Surrogate-model predictions

monoclinic HfO2 (P21/c), C on O's site next to W on Hf's site
functional: ML-HSE06 hybrid DFT
remark: shallow levels aren't counted
(8+/6+) level relative to the valence band maximum: 1.33 eV